ML-r2SCAN+U predicts that SrCr₂O₆ (C2/m) has an effective hole mass of 5.9 m_0. an ML model of the study of a defect (r2SCAN, against HSE06's band edges) predicts that As replacing Si in Si₃N₄ (P6₃/m) (remark: further charges may be stable) has an E_f(defect) at EF = (EV + EC)/2 for the most favorable chemical potentials of 4.14 eV.